Surrogate-model predictions

cubic HfC(100) on hexagonal Tc(10$\bar{1}$1) by ML-estimated r2SCAN+rVV10 => interfacial work of separation 3.82 J/m^2
CsCl-type SmRh(100) on tetragonal TiAl$_3$(101) by ML-estimated r2SCAN+rVV10 => interfacial work of separation 4.53 J/m^2